Estimated by a model fitted to DFT

We ran ML-estimated r2SCAN+rVV10 on the AlP (111)A/Ga2Te5 (100) interface and found that its separation work is 0.9 J/m².
When Na (110)/IrO2 (110) is calculated with ML-estimated r2SCAN+rVV10 (remark: this method has passed no lab check, and failed one on pairs that react), the ideal work of separation (W_sep) is 2.2 J/m².